melt-quenched amorphous La–Si–O–N (22.6 at.% La, 18.5 at.% Si, 35.4 at.% O and 23.6 at.% N)
functional: ML-r2SCAN
remark: a learned potential made the glass
formation energy E_f: -2.58 eV per atom

melt-quenched amorphous Si–Al–Y–O (18.8 at.% Si, 15.2 at.% Al, 2.2 at.% Y and 63.8 at.% O)
functional: ML-r2SCAN
remark: a learned potential made the glass
formation energy E_f: -3.04 eV per atom

amorphous Mg41Ta24Si23Ti12 oxynitride with 23% N
functional: ML-r2SCAN
remark: a learned potential made the glass
formation energy E_f: -2.49 eV per atom

melt-quenched amorphous GaSbTeSe (atomic ratio Ga:Sb:Te:Se = 16:12:52:20)
functional: ML-r²SCAN+D3
remark: a learned potential made the glass
formation energy E_f: -0.16 eV per atom

melt-quenched amorphous GeSiSbTeSe (atomic ratio Ge:Si:Sb:Te:Se = 23:11:19:18:29)
functional: ML-r²SCAN+D3
remark: a learned potential made the glass
formation energy E_f: -0.06 eV per atom

amorphous Si26Sb27Ge6S41
functional: ML-r²SCAN+D3
remark: a learned potential made the glass
formation energy E_f: -0.29 eV per atom

amorphous As92Sc8 oxide
functional: ML-r2SCAN
remark: a learned potential made the glass
formation energy E_f: -1.91 eV per atom

melt-quenched amorphous Al–Mg–O (35.4 at.% Al, 5.8 at.% Mg and 58.8 at.% O)
functional: ML-r2SCAN
remark: a learned potential made the glass
formation energy E_f: -3.08 eV per atom